Surrogate-model predictions

h-BN (P63/mmc), interstitial Be next to interstitial H
functional: ML-predicted HSE06
binding energy (positive if they attract) (between neutral defects): 2.97 eV

zinc-blende ZnS, In on the Zn sublattice as a nearest neighbour of a single H interstitial
functional: ML-HSE06
pair binding energy for a Fermi level at the valence band's top: -0.4 eV

ferroelectric orthorhombic HfO2, complex of Be on the Hf site and substitutional P on the O sublattice
functional: surrogate HSE06
remark: shallow levels aren't counted
energy of the -1/-3 transition above the valence band top: 3.37 eV

CuAu-type InGaAs2, La on Ga's site next to N on As's site, an ordered alloy
functional: ML-predicted HSE06
fixed-charge binding energy (q = 0): 0.7 eV